C2/c LiTa3O8(110) on R3m InSe(0001), fit 2
functional: ML-r2SCAN+rVV10
remark: this method failed a lab check
separation work: 0.2 J/m2

film of AlF3(10-11) on InGaSb2(100) [zincblende (110)]
functional: ML-r2SCAN+rVV10
remark: this method failed a lab check
separation work: 0.6 J/m2

film of Hf3Te2(001) on Cs2TeCl6(100), lattice match 3
functional: ML-r2SCAN+rVV10
remark: this method failed a lab check
separation work: 0.2 J/m2

film of Se(10-10) on InP(100), lattice match 2
functional: ML-r2SCAN+rVV10
remark: this method failed a lab check
separation work: 1.0 J/m2